Estimates from a network trained on simulations for materials that may not exist (not first-principles results):

1. NdBaKAs2O8 (Cc): ML-r2SCAN shear modulus 32.3 GPa
2. hexagonal InGaO<sub>3</sub> (0001)/rhombohedral YOF (0001) interface: ML-r2SCAN+rVV10 (remark: this method failed a lab check) work of separation 0.78 J/m²
3. a-ScO<sub>x</sub>N<sub>y</sub> (O:N = 68:32): ML-r2SCAN+rVV10 (remark: a learned potential made the glass) formation energy -3.09 eV/atom
4. MgMnCr<sub>2</sub>O<sub>8</sub> (#12): ML-r2SCAN+U bulk modulus 62 GPa